# Predictions of a model fitted to DFT (not simulated directly)

ML-r²SCAN gives ScGaAl2 (P4/mmm) a T_Debye of 537 K. ML-r²SCAN predicts that TeRh4Si6 (P4/mmm) has a T_Debye of 387 K. ML-r²SCAN predicts that W8Ru3CoC2 (Cm) has a T_Debye of 426 K. ML-r²SCAN gives Rh2LaBa (Cmcm) a T_Debye of 165 K. ML-r²SCAN predicts that SnHg8Mg7O16 (C2/m) has a T_Debye of 276 K. ML-r²SCAN predicts that RuMg11Y (C2/m) has a T_Debye of 384 K. ML-r2SCAN+U predicts that MoLaHg2O6 (P21/c) has a T_Debye of 275 K. ML-r²SCAN predicts that Rh3Mn2Ge (P-3m1) has a T_Debye of 426 K. ML-r²SCAN gives Al3Ag2Sr (P6/mmm) a T_Debye of 372 K. ML-r²SCAN predicts that Ga2Pt2Sm (P-3m1) has a T_Debye of 218 K. ML-r2SCAN+rVV10 gives SnCa2Se3 (Immm) a T_Debye of 295 K. ML-r²SCAN gives Si4SrIn6 (P-6m2) a T_Debye of 190 K.